# ML estimates for known or invented materials (not first-principles results)

With ML-HSE06, we obtain for Ga4Si2RuSe8O4 (Pm, No. 6) an estimated band gap of 1.93 eV.